Estimated by a model fitted to DFT

Task: estimate the ML-predicted HSE06 hybrid DFT result for the Sr–Li complex (Sr_Hf–Li_i) in HfO2 [Pca21, No. 29] (remark: shallow levels aren't counted).
Answer: trap depth Ec − Et (+/−) 5 eV

Task: estimate the ML-estimated HSE06 hybrid DFT result for the C–Zn complex (C_Si–Zn_C) in 4H-SiC [P63mc, No. 186].
Answer: complex binding energy (positive = bound) for (C_Si–Zn_C)[2−] from C_Si[0] + Zn_C[2−] 1.47 eV